Estimated by a model fitted to DFT

## beta-Ga2O3 in C2/m, Fe on Ga's site next to Hf on Ga's site
estimated HSE06 results
equilibrium binding energy at the conduction band's bottom: 0.61 eV

## zinc-blende GaAs, As on Ga's site next to F on As's site
ML-estimated HSE06 results
binding energy (positive if they attract) (between neutral defects): 2.06 eV

## wurtzite GaN, Mg_Ga-V_N pair
ML-predicted HSE06 results
binding energy (positive if they attract) (Mg_Ga(-1) + v_N(+3) → Mg_Ga–v_N(+2)): 1.63 eV

## diamond, Be_C-Be_C complex
ML-predicted HSE06 results
binding energy for all-neutral constituents: 4.23 eV

## monoclinic ZrO2, extra Mn atom between lattice sites adjacent to the O_i defect
estimated HSE06 results
equilibrium binding energy at mid-gap: 1.38 eV

## zinc-blende GaP, Cd on Ga's site next to interstitial F
estimated HSE06 results
binding energy (positive if they attract) (Cd_Ga(-1) + F_i(-1) → Cd_Ga–F_i(-2)): -0.26 eV

## rutile SnO2, V_Sn defect directly beside Si occupying one Sn site
ML-estimated HSE06 results
defect-pair binding energy for Si_Sn(0) + v_Sn(-4) → Si_Sn–v_Sn(-4): 0.82 eV

## 4H-SiC in P63mc, C vacancy paired with a Cl_i interstitial
estimated HSE06 results
reaction energy gain for v_C(-1) + Cl_i(+1) → v_C–Cl_i(0): 3.91 eV

## quartz (SiO2) in P3221, single As atom replacing O immediately neighbouring one Fe atom in an interstitial position
ML-predicted HSE06 results
binding energy for all-neutral constituents: 2.51 eV

## polar orthorhombic HfO2, Li on Hf's site next to N on O's site
ML-estimated HSE06 results
binding energy with pair and constituents neutral: 3.88 eV

## hexagonal La2O3 in P-3m1, trigonal, complex of Fe at an interstitial site and vanadium at an interstitial site
surrogate HSE06 results
pairing energy (positive means attraction) for Fe_{i}[0] + vanadium_{i}[-1] ⇌ (Fe_{i}-vanadium_{i})[-1]: 0.68 eV

## InGaZnO4 in P2/m, Zn substituting for Ga next to the Y-on-In substitution, an ordered alloy
surrogate HSE06 results
fixed-charge binding energy for Y_In(0) + Zn_Ga(0) → Y_In–Zn_Ga(0): 0.06 eV